Estimated by a model fitted to DFT

Compound & Theory & Remark & Work of separation W_sep [J m-2] \\
\hline
PtCoO₂(01-12) (R-3m)/CuSe₂(101) (Pnnm) & ML-r2SCAN+rVV10 & - & 1.2 \\
Pnma Ni2Ge(100) on Pnma K2SO4(001) & ML-r2SCAN+rVV10 & this method failed a lab check: work of separation & 0.6 \\
Ce(111) on top of HfSi(210) & ML-r2SCAN+rVV10 & this method has passed no lab check, and failed one on pairs that react & 2.8 \\
Zr(0001) on top of MoN(10−11) & ML-r2SCAN+rVV10 & this method has passed no lab check, and failed one on pairs that react & 4.5 \\